According to ML-r2SCAN, a largely disordered CrHf/a-HfO₂ stack (remark: a learned potential made the glass; this method failed a lab check) has an effective work function of 3.6 eV.

According to an ML model of a learned potential, amorphous Se53Ta47 oxynitride with 33% N has a density of 5.6 g/cm³.